Estimates, from a fitted model

For each compound: ML-estimated energy gap [electron volts]; ML-estimated enthalpy of formation [eV per atom]
Ba$_2$ScO$_2$Cu$_2$Se$_2$: 2.29, -2.09
LuSb3Pd2S2I12: 1.35, -0.54
KBi(TeSe$_3$)$_2$: 1.13, -0.33
YB(SbO$_4$)$_2$: 3.63, -2.37
Tl$_2$GeS$_3$: 2.09, -0.44
Rb$_2$SnI$_{0.4}$Br$_{5.6}$: 2.39, -1.40
lanthanum silver cadmium arsenide LaAgCdAs$_2$: 0.56, -0.75
HNb$_3$(PO$_3$)$_4$: 3.34, -2.42